Task: estimate the ML-r2SCAN+U result for HgMnO3(0001) surface [R-3c].
Answer: IP 6.32 eV

Task: estimate the ML-r2SCAN result for TaInZn2(110) surface [I4/mmm].
Answer: work function Φ 4.23 eV

Task: estimate the ML-r2SCAN+rVV10 result for bilayer NbRuSe4 (remark: this method failed a lab check).
Answer: W_sep 0.371 J/m²

Q: What does an ML model of a dielectric-dependent hybrid+SOC give for the LaAl0.75Y0.25O3/CaZr0.75Sn0.25O3 interface, (001) orientation, at the in-plane lattice constant of CaTiO3 (remark: this method failed a lab check)?
A: The VBO (LaAl0.75Y0.25O3 relative to CaZr0.75Sn0.25O3) is 0.50 eV.

Task: estimate the ML-r2SCAN result for Na3Ag3As2 [R-3m] (remark: without LO-TO splitting).
Answer: ω_max(Γ) 236 cm^-1

Q: What does ML-r2SCAN give for Gd3YO6 [R-3]?
A: The compression modulus is 142 GPa.

Q: What does ML-r2SCAN give for Bi4Ti3O12 [Cc]?
A: The me* is 1.76 m_0.

Q: What does ML-r2SCAN with HSE06 band edges give for O on F's site in BaGa(AlO3)F2 [P63/m] (in the growth that favours it most) (remark: further charges may be stable)?
A: The midgap formation energy is 0.58 eV.

Task: estimate the ML-r2SCAN result for Sr2IrIn [P4/mmm].
Answer: enthalpy of formation -0.27 eV/atom

Task: estimate the ML-r2SCAN+D3 result for a-Ge32Sb12Te51S5 (remark: a learned potential made the glass).
Answer: formation energy E_f 0.01 eV/atom

Task: estimate the ML-r2SCAN+rVV10 with HSE06 band edges result for the α-cristobalite-type SiO2(101)–Li(110) interface.
Answer: electron Schottky barrier 2.05 eV

Q: What does ML-r2SCAN+rVV10 give for SnTe(100) (Fm-3m) deposited on LuS(100) (Fm-3m) (remark: this method failed a lab check)?
A: The ideal work of separation is 1.04 J/m².

Q: What does ML-r2SCAN, quasi-harmonic to first order give for SrFe2Si2 [I4/mmm]?
A: The direction-averaged linear expansion coefficient αL(300 K) computed with the r2SCAN functional is 11.7 ×10⁻⁶ K⁻¹.

Task: estimate the ML-HSE06 result for F vacancy in RaBi2F8 [C2/m] (remark: further charges may be stable).
Answer: acceptor level (0/−1) above Ev 4.75 eV

Q: What does ML-r2SCAN give for a-Ga0.61Y0.39O0.75N0.5 (remark: a learned potential made the glass)?
A: The formation energy E_f is -2.06 eV/atom.

Q: What does ML-r2SCAN+rVV10 with HSE06 band edges give for a TbMg(110) (Pm-3m)/MgAl2O4(110) (Fd-3m) Schottky contact (remark: this method failed a lab check; 4f levels left out)?
A: The electron Schottky barrier is 2.48 eV.

Q: What does an ML model of the study of adsorption in HSE06+D4 (starting from r2SCAN+rVV10's structures) give for the (201) surface of PbTmCuSe3 [Pnma]?
A: The E_ads(S) from HSE06+D4 is 0.09 eV.

Task: estimate the ML-HSE06 result for Ni5H5CoN5O3(001) surface [P-1] (from the bulk band edges).
Answer: IP 4.33 eV

Q: What does ML-HSE06 on a learned potential's paths give for S diffusion via vacancies in PbS [Pnma] (ion charge: -2, path: the easiest)?
A: The activation barrier for hopping is 0.62 eV.

Task: estimate the ML-r2SCAN result for Zr4AgBi2 [C2/c].
Answer: enthalpy of formation -0.32 eV/atom

Q: What does ML-r2SCAN give for Ce3Ta2Si7Ir8 [Cmcm] (remark: without LO-TO splitting)?
A: The ω_max(Γ) is 466 cm^-1.

Q: What does ML-r2SCAN with HSE06 band edges give for Ni3Sb on AlP(001) (remark: this method failed a lab check)?
A: The electron Schottky barrier is 0.76 eV.

Task: estimate the ML-HSE06 result for C on P's site in Ba2In5P5 [Pnma] (remark: further charges may be stable).
Answer: acceptor level (0/−1) above Ev 0.02 eV

Task: estimate the ML-r2SCAN result for CeOsAl(001) surface [P4/nmm].
Answer: work function Φ 2.39 eV

Task: estimate the ML-r2SCAN result for BaSr5TiRu3SbO18 [R3].
Answer: effective mass of a hole (m*h) 4.6 m_0

Q: What does ML-r2SCAN+rVV10 give for Na3(TeO3)(OH) [P2_1/m]?
A: The effective mass of a hole (m*h) is 4.7 m_0.

Q: What does ML-RPBE give for BaPt2Pb2(10-2) surface [P2_1/m]?
A: The energy of chlorine adsorption with the revised Perdew–Burke–Ernzerhof (RPBE) functional is -1.43 eV.

Q: What does ML-r2SCAN give for the (110) surface of BaSrHf2O6 [Imm2]?
A: The surface energy is 1.31 J/m².

Q: What does ML-r2SCAN+rVV10 with HSE06 band edges give for a native Ca interstitial in BaCa5Se6 [C2/m] (remark: further charges may be stable)?
A: The donor level (+1/0) above Ev is 2.89 eV.

Q: What does ML-r2SCAN+rVV10 give for the layered boron nitride-type BN(0001)–CuAu(101) interface (remark: this method failed a lab check)?
A: The ideal work of separation is 0.45 J/m².

Task: estimate the ML-r2SCAN result for PrLaGe4(551) surface [F-43m].
Answer: surface energy 0.71 J/m²

Task: estimate the ML-r2SCAN+rVV10 result for amorphous 58Al2O3-21P2O5-21Nb2O5 (mol%) (remark: a learned potential made the glass).
Answer: ΔEf -2.95 eV/atom